formula & symmetry & case & method & remark & result \\
\hline
Y$_{3}$Al & Pm$\bar{3}$n, no. 223 & (2 1 1) face & ML-GGA-PBEsol & - & workfunction 3.19 eV \\
F impurity in Cu at T = 550 K & - & - & ML-r²SCAN & - & grain-boundary segregation free energy ΔG$_{seg}$ -0.96 eV \\
Sr5As2Te2 & Cmcm & - & ML-r²SCAN+rVV10 & - & shear modulus μ 18.4 GPa \\
Rh(111)/BaO(110) & - & - & ML-r²SCAN+rVV10 with HSE06 band edges & - & E$_{c}$ − E$_{F}$ at the interface 1.15 eV \\
Be$_{2}$TeO & R3m, no. 160 & - & ML-HSE & - & predicted energy gap 1.84 eV \\
ML GaSe in contact with IrO$_{2}$(110) & - & - & ML-r²SCAN+rVV10 & - & unrelaxed separation energy per unit area 0.42 J m⁻² \\
Gd3Y3Bi2O2F20 & P-1 & - & ML-r²SCAN & - & predicted energy gap 5.20 eV \\
lithium aluminate & R$\bar{3}$m, no. 166 & Al-on-Li antisite defect (Al$_\text{Li}$) & ML-r²SCAN with HSE06 band edges & further charges may be stable & charge-state transition level (1−/0) referenced to the VBM 7.45 eV \\